Values estimated by a neural network for known or invented materials (not calculations)

amorphous Ta68Si32 oxynitride with 25% N by ML-r2SCAN+rVV10 (remark: a learned potential made the glass) -> formation energy E_f -2.49 eV/atom
As2Ni2Sc (I4/mmm, no. 139) by ML-r²SCAN (remark: without LO-TO splitting) -> highest Γ-point phonon frequency 288 cm^-1
Al3As2P (Cc, no. 9) by ML-r²SCAN -> ΔHf -0.66 eV/atom
C12H21NO2 (P-1, no. 2) by ML-HSE -> static dielectric constant 3.65
N3Na3Os (Cmcm, no. 63) by ML-r²SCAN -> electron effective mass 2.9 mₑ
trigonal Pr2O2S (0001) deposited on monoclinic In2Ge2O7 (110) by ML-r2SCAN+rVV10 (remark: this method failed a lab check) -> work of separation (WoS) 1.51 J/m²
glassy S-Si (45 at.% Si, balance S) by ML-r2SCAN with HSE06's shift (remark: a learned potential made the glass; this method failed a lab check) -> predicted Tauc gap energy ET 2.56 eV
hexagonal Ti2AlC (0001)/cubic TmNiSb (100) by ML-r2SCAN+rVV10 with HSE06 band edges (remark: this method failed a lab check; 4f levels left out) -> electron barrier height 0.15 eV